tetragonal CaCu₂Sb₂ in P4/nmm, neutral point defect v_Sb, at the Sb-rich extreme by ML-r2SCAN -> formation energy before geometry optimization 0.97 eV